glassy 36.4Ta2O5-48.6SiO2-6.4Sc2O3-8.6TiO2 (mol%) by an ML model of a learned potential -> density 4.9 g/cm^3
glassy Ge35Te40Se25 by an ML model of a learned potential -> density 4.9 g/cm^3
glassy Si0.57La0.34Al0.09O1.211N0.383 by an ML model of a learned potential -> density 4.2 g/cm^3
glassy As16Ge7Si11Se66 by an ML model of a learned potential -> density 3.7 g/cm^3
glassy 53MgO-38SiO2-9TiO2 (mol%) by an ML model of a learned potential -> density 2.8 g/cm^3
glassy Ge22Sb19Te59 by an ML model of a learned potential -> density 5.8 g/cm^3
glassy Sc0.61Si0.39O0.975N0.48 by an ML model of a learned potential -> density 3.5 g/cm^3
amorphous La66Al17Mn9Ti8 oxide by an ML model of a learned potential -> density 5.3 g/cm^3
amorphous S55As29Se16 by an ML model of a learned potential -> density 3.1 g/cm^3
glassy 52MgO-42SiO2-6TiO2 (mol%) by an ML model of a learned potential -> density 2.7 g/cm^3
glassy Si13Se87 by an ML model of a learned potential -> density 3.7 g/cm^3
glassy Ge0.97Y0.03O1.142N0.562 by an ML model of a learned potential -> density 3.9 g/cm^3